# Learned estimates of DFT results for possibly hypothetical materials (not first-principles results)

According to ML-r2SCAN+rVV10, AsPH9C12OF (C2/c) has a me* of 4.3 m₀. According to ML-r²SCAN, tantala (#19) has a me* of 2.61 m₀. At the ML-r2SCAN+rVV10 level, In2HfBr6 (R-3) shows a me* of 2.05 m₀. At the ML-r2SCAN+U level, calcium carbonate (#62) shows a me* of 1.32 m₀. At the ML-r2SCAN+rVV10 level, Ba2PrGaSe5 (#36) shows a me* of 0.28 m₀. According to ML-r2SCAN+rVV10, Fr3Sb2Cl9 (P-3m1) has a me* of 0.63 m₀. According to ML-r2SCAN+rVV10, C4H10CuN2O4 (#12) has a me* of 27.1 m₀. According to ML-r²SCAN, Sr3Mo2O9 (R-3c) has a me* of 5.6 m₀. According to ML-r2SCAN+rVV10, Ca2Tl2Se5 (#164) has a me* of 0.147 m₀. At the ML-r2SCAN+rVV10 level, Nb3ZrBr3Cl4 (P3m1) shows a me* of 3.0 m₀. According to ML-r2SCAN+rVV10, C13H11Br2NO2S (#2) has a me* of 6.8 m₀. At the ML-r2SCAN+U level, Cu2Pa4O11 (#19) shows a me* of 20.8 m₀. According to ML-r2SCAN+rVV10, Na2MgSiTe4 (#121) has a me* of 0.35 m₀. At the ML-r²SCAN level, Na3La4Sc3Ga8S24 (Fddd) shows a me* of 1.26 m₀. At the ML-r2SCAN+rVV10 level, Si16H24Cl4As2Zn (C2) shows a me* of 1.70 m₀. According to ML-r²SCAN, AgMgIrF6 (#163) has a me* of 0.63 m₀.